Estimates, from a fitted model

# ML-estimated low-frequency dielectric constant; ML-estimated E_g [eV]; ML-estimated bulk modulus [GPa]
Sr₀.₇Ba₁.₃YbNbCe₀.₀₁₈O₆.₀₃₆ 34.2, 3.92, 130
Cs2V4Cu4O15 (C2/c) 9.5, 1.81, 44.9
SbO2F 12.1, 3.57, 64
MgCr₅P₃O₁₆ 8.2, 2.92, 125
PbHf₀.₁₉Ge₀.₈₁O₃ 44.2, 3.76, 68
TiTaVO₆ (Pnma) 43.8, 1.24, 182
CsCdN₃O₉ 5.3, 4.44, 22.2
Ca₂V₄NiTeO₁₆ 9.9, 2.19, 75
Ba₅Nb₂Ta₂Se₁₅ 29.8, 0.97, 43.8
Bi₀.₀₅Y₀.₉₅VO₄ 11.4, 3.57, 134
CoSTiO₆ 11.4, 2.47, 77
K₂Sm₂Co₂O₉C 12.4, 2.16, 95
Ag₄As₃O₅Sm₃Zn₃ 24.7, 1.21, 88
TiInO3 23.2, 2.38, 102
Fe₄N₆O₁₃ 8.6, 2.23, 42.9
CaS₂O₇ (P1̄) 4.87, 7.94, 24.5
SrCa₂CrO₆ 11.4, 1.98, 79
Tl₂MgPbN₆O₁₂ 8.8, 2.78, 33.6
CeSc₃La₄O₁₂ (R32) 26.9, 3.47, 157
V₆NiH₄Br₂O₁₇ 9.0, 1.81, 43.9
NiTeMoO6 12.8, 2.98, 66
Br₂CSO (P2₁/c) 4.28, 3.07, 8.6
FeWRuO₆ 26.2, 1.05, 219
Sc₂AlHS₅ 13.6, 2.58, 53